A fitted model's guesses for known or invented materials:

- H3KMo2Ni2O10 [C2/m]: ML-r2SCAN+U shifted to the HSE06 gap ideal solar conversion efficiency of a 0.5 micron thick PV cell without phonon-assisted absorption 0.0 %
- copper aluminum sulfide Cu9AlS6 [P1]: ML-r²SCAN Debye-averaged speed of sound 2.54 km/s